Surrogate-model predictions

silver(110) (Fm-3m)/Sr2SnS4(100) (Ama2) junction
functional: ML-r²SCAN+rVV10
remark: this method failed a lab check: work of separation
W_sep: 0.7 J/m²

palladium(110) (Fm-3m)/Al5C3N(0001) (P63/mmc) junction
functional: ML-r²SCAN+rVV10
remark: this method failed a lab check: work of separation
W_sep: 2.7 J/m²

hafnium digermanide (010) (Cmcm)/niobium diantimonide (20-1) (C2/m) junction
functional: ML-r²SCAN+rVV10
W_sep: 2 J/m²

Ir(111) on ZrN(110) (rock salt structure)
functional: ML-r²SCAN+rVV10
remark: this method has passed no lab check, and failed one on pairs that react
W_sep: 3.9 J/m²

thorium monotelluride (110) (Pm-3m)/BaAu2P4(001) (Fddd) junction
functional: ML-r²SCAN+rVV10
remark: this method failed a lab check: work of separation
W_sep: 2.1 J/m²

nickel monoaluminide (111) (Pm-3m)/cesium bromide (110) (Pm-3m) junction
functional: ML-r²SCAN+rVV10
remark: this method failed a lab check: work of separation
W_sep: 0.5 J/m²

palladium(001)/tantalum monoboride (101)
functional: ML-r²SCAN+rVV10
remark: this method has passed no lab check, and failed one on pairs that react
W_sep: 4.2 J/m²

I41/amd Mo2N(100) on Im-3m Li(110)
functional: ML-r²SCAN+rVV10
W_sep: 2.1 J/m²

holmium(10-11) (P63/mmc)/ditungsten boride (211) (I4/mcm) junction
functional: ML-r²SCAN+rVV10
W_sep: 3.8 J/m²

thorium(100) (Fm-3m)/Nb3B4(001) (Immm) junction
functional: ML-r²SCAN+rVV10
W_sep: 3.3 J/m²

R-3m NaTmS2(10-14) on P63/mmc BN(0001)
functional: ML-r²SCAN+rVV10
W_sep: 0.3 J/m²

ruthenium aluminide (110)/rock salt-type tantalum nitride (001)
functional: ML-r²SCAN+rVV10
remark: this method has passed no lab check, and failed one on pairs that react
W_sep: 3.6 J/m²

iridium oxide (100) (P42/mnm)/zirconia(111) (Fm-3m) junction
functional: ML-r²SCAN+rVV10
remark: this method failed a lab check: work of separation
W_sep: 2.7 J/m²

P4/mmm PdHg(111) on C2/c VS4(11-1)
functional: ML-r²SCAN+rVV10
remark: this method failed a lab check: work of separation
W_sep: 0.9 J/m²

potassium chloride (100) (Fm-3m)/lead chloride (100) (Pnma) junction
functional: ML-r²SCAN+rVV10
W_sep: 0.2 J/m²

barium fluoride (111) (Fm-3m)/MgAl2Se4(0001) (R-3m) junction
functional: ML-r²SCAN+rVV10
W_sep: 0.2 J/m²

P63/mmc TaS2(0001) on P63/mmc TiSe(10-10)
functional: ML-r²SCAN+rVV10
W_sep: 0.4 J/m²

CaTi2O4(021) (Cmcm)/copper(111) (Fm-3m) junction
functional: ML-r²SCAN+rVV10
W_sep: 2.6 J/m²

Pm-3m TiRu(100) on I4/mmm Bi2O2Te(101)
functional: ML-r²SCAN+rVV10
remark: this method failed a lab check: work of separation
W_sep: 3 J/m²

I4/mcm Ir3Si(110) on Fm-3m Pd(111)
functional: ML-r²SCAN+rVV10
W_sep: 4.5 J/m²

gold(III) oxide (100) (Fdd2)/YCuS2(100) (Pnma) junction
functional: ML-r²SCAN+rVV10
W_sep: 2.8 J/m²

sodium(110)/tungsten trioxide (001)
functional: ML-r²SCAN+rVV10
remark: this method failed a lab check: a work of adhesion's change between two substrates
W_sep: 1.8 J/m²

Pm-3m YPd3(100) on Fm-3m TiC(100)
functional: ML-r²SCAN+rVV10
W_sep: 2.5 J/m²

BaAg2(011) (Imma)/lanthanum tantalate (001) (P21/c) junction
functional: ML-r²SCAN+rVV10
remark: this method failed a lab check: work of separation
W_sep: 1.1 J/m²